Estimates from a network trained on simulations for real and hypothetical materials (not first-principles results).

With ML-r²SCAN, we obtain for Pt5In [C2/m] a formation energy of -0.25 eV/atom.